{"formula": "TiCr2/InAlAs2 (110) Schottky contact", "xc": "ML-DFT-r2SCAN", "interfacial energy γ [J m⁻²]": 0.5}
{"formula": "Im-3m Nb(110) on I4/mmm WSi2(001)", "xc": "ML-r2SCAN+rVV10", "remark": "this method failed a lab check", "work of separation W_sep [J m⁻²]": 4.6}
{"formula": "Mo2NiO6", "sg": "P4_2/mnm", "xc": "ML-r2SCAN+U", "remark": "without LO-TO splitting", "highest Γ-point phonon frequency [cm⁻¹]": 835}
{"formula": "beta-Mo2NdO8Rb", "case": "interstitial hydrogen atom (H_i)", "xc": "ML-r2SCAN with HSE06 band edges", "remark": "further charges may be stable; 4f levels left out", "acceptor level (0/-) above Ev [eV]": 4.7}
{"formula": "Al2CaO6Zr", "sg": "R3", "case": "silicon-on-zirconium substitution (Si_Zr)", "xc": "ML-r2SCAN with HSE06 band edges", "remark": "further charges may be stable", "acceptor level (0/-) above Ev [eV]": 5.6}
{"formula": "amorphous Ta0.9Nb0.1O2.14N0.24 on 3C-SiC", "xc": "ML-r2SCAN with hybrid band edges", "remark": "a learned potential made the glass; this method failed a lab check", "electron tunneling barrier [eV]": 1.0}
{"formula": "ScC (scandium monocarbide)", "sg": "Fm-3m", "case": "neutral scandium vacancy defect (Vac_Sc), in the scandium-rich limit", "xc": "ML-DFT-r2SCAN", "defect formation energy [eV]": 5.0}
{"formula": "rhombohedral InF3 (01-12) with an orthorhombic NiGe (101) overlayer", "xc": "ML-r2SCAN+rVV10 with HSE06 band edges", "remark": "this method failed a lab check", "n-type Schottky barrier height [eV]": 1.1}
{"formula": "GeF4 (germanium tetrafluoride)", "sg": "P2_1/c", "xc": "ML-r2SCAN+U", "ΔHf [eV/atom]": -2.6}
{"formula": "β-Al0.5In0.5GaO3/β-Al1.5In0.25Ga0.25O3 on β-Ga2Se3(010)", "xc": "an ML model of a dielectric-dependent hybrid + SOC", "remark": "this method failed a lab check", "conduction band step from the first layer to the second layer [eV]": 1.0}
{"formula": "single-layer MoS2 on a ZrTe2 electrode", "xc": "ML-r2SCAN+rVV10 with HSE06 band edges", "remark": "this method failed a lab check", "n-type Schottky barrier height [eV]": 0.8}
{"formula": "As8O18Zr", "sg": "C2/c", "case": "at 300 kelvin", "xc": "ML-DFT-r2SCAN", "lattice contribution to thermal conductivity in the isotopically pure limit [W/m-K]": 2.5}
{"formula": "AgCaLaTe3", "sg": "P2_1/m", "case": "neutral calcium vacancy defect (Vac_Ca), in the calcium-rich limit", "xc": "ML-r2SCAN+rVV10", "defect formation energy [eV]": 5.0}
{"formula": "Ag3Cl4Rb", "sg": "I-42m", "xc": "ML-r2SCAN+rVV10", "me* [m_e]": 0.4}
{"formula": "AgBiSe2 (silver bismuth selenide)", "sg": "R-3m", "case": "iodine-on-selenium substitution (I_Se)", "xc": "ML-r2SCAN with HSE06 band edges", "remark": "further charges may be stable", "acceptor level (0/-) above Ev [eV]": 0.9}
{"formula": "CuF2·H2O(111) surface", "sg": "Cmcm", "xc": "ML-DFT-r2SCAN", "surface energy [J m⁻²]": 0.4}
{"formula": "La3Ce3Ga4Po7Se7", "sg": "P21", "xc": "ML-r2SCAN+rVV10", "me* [m_e]": 3}
{"formula": "C9H12N2O6", "sg": "P1", "case": "nitrogen-on-hydrogen antisite (N_H)", "xc": "ML-r2SCAN with HSE06 band edges", "remark": "further charges may be stable", "donor level (+/0) above Ev [eV]": 0.8}
{"formula": "cubic SrPd2 (100)/cubic Al (100) stack", "xc": "ML-r2SCAN+rVV10", "remark": "this method failed a lab check", "work of separation W_sep [J m⁻²]": 3.0}
{"formula": "Sc–Si–Mg–O–N glass (22.8 at.% Sc, 14.1 at.% Si, 4.6 at.% Mg, 41.5 at.% O and 17 at.% N)", "xc": "an ML model of a learned potential", "mass density [g/cm3]": 3.4}
{"formula": "cubic YMg (110)/orthorhombic Sc2S3 (001) stack", "xc": "ML-r2SCAN+rVV10", "remark": "this method failed a lab check", "work of separation W_sep [J m⁻²]": 1.7}
{"formula": "monolayer Sb2Te3 on Rh(110)", "xc": "ML-r2SCAN+rVV10 with HSE06 band edges", "remark": "this method failed a lab check", "n-type Schottky barrier height [eV]": -0.1}
{"formula": "GeLi8O6", "sg": "P6_3cm", "case": "at 300 kelvin", "xc": "ML-DFT-r2SCAN", "lattice contribution to thermal conductivity in the isotopically pure limit [W/m-K]": 8}
{"formula": "amorphous Ge19Se67Te14", "xc": "ML-r2SCAN+D3", "remark": "a learned potential made the glass", "energy of formation [eV/atom]": -0.1}
{"formula": "ordered SiSn0.5Ge0.5CoNi", "sg": "Cm", "xc": "ML-DFT-r2SCAN", "predicted bandgap [eV]": 0.0}
{"formula": "La2O5Os", "sg": "I4/m", "xc": "ML-evGW0", "predicted bandgap [eV]": 1.9}
{"formula": "orthorhombic LiC (011) with a trigonal TiSe2 (0001) overlayer", "xc": "ML-r2SCAN+rVV10 with HSE06 band edges", "remark": "this method failed a lab check", "n-type Schottky barrier height [eV]": 3.3}
{"formula": "Ba2Cu2NpS5(100) surface", "sg": "P4", "xc": "ML-DFT-r2SCAN", "ionization potential [eV]": 4.2}
{"formula": "O48SbSr7W16", "sg": "P1", "xc": "ML-r2SCAN+U", "me* [m_e]": 10}
{"formula": "Cd3Li4O16Ti3V2", "sg": "P1", "xc": "ML-DFT-r2SCAN", "bulk modulus K [GPa]": 101}
{"formula": "PbSnO3/YSc0.5Lu0.5O3 on YLuO3(001)", "xc": "an ML model of a dielectric-dependent hybrid + SOC", "remark": "this method failed a lab check", "valence band step from the second layer to the first layer [eV]": 0.3}
{"formula": "KSe2Tm", "sg": "R-3m", "xc": "ML-DFT-HSE06", "ε∞": 4.9}